Surrogate-model predictions

According to ML-estimated r2SCAN+rVV10, the ZrC(100) [Fm-3m]/CsCuO(100) [Cmcm] interface (remark: this method failed a lab check: work of separation) has an interfacial work of separation of 1.09 J m⁻².

According to ML-estimated r2SCAN+rVV10, the YNi2(110) [Fd-3m]/TaN(10-11) [P-62m] interface has an interfacial work of separation of 3.67 J m⁻².

According to ML-estimated r2SCAN+rVV10, Mg(0001) on a tetragonal zirconia-type ZrO2(001) substrate (remark: this method failed a lab check: a work of adhesion's change between two substrates) has an interfacial work of separation of 0.98 J m⁻².

At the ML-estimated r2SCAN+rVV10 level, the MoO2(10-1) [P21/c]/ZnF2(101) [P42/mnm] interface (remark: this method failed a lab check: work of separation) shows an interfacial work of separation of 2.26 J m⁻².

According to ML-estimated r2SCAN+rVV10, the GdScO3(100) [Pnma]/GaN(11-20) [P63mc] interface has an interfacial work of separation of 1.7 J m⁻².

At the ML-estimated r2SCAN+rVV10 level, I41md NbAs(001) on Pnma NiSi(111) shows an interfacial work of separation of 4.39 J m⁻².

At the ML-estimated r2SCAN+rVV10 level, the CsPbF3(100) [Pm-3m]/AlInP2(100) [P-4m2] [zincblende (110)] interface shows an interfacial work of separation of 0.77 J m⁻².

According to ML-estimated r2SCAN+rVV10, the SiO2(01-11) [P3221]/Rb2O(100) [Fm-3m] interface has an interfacial work of separation of 0.86 J m⁻².